Values estimated by a neural network for possibly hypothetical materials.

[ML-r²SCAN] Cs₂Sc₂O₉P₂ (P-1): mh = 14.3 m_0
[ML-r2SCAN+rVV10] Sb6GeS10 (R-3m): mh = 0.59 m_0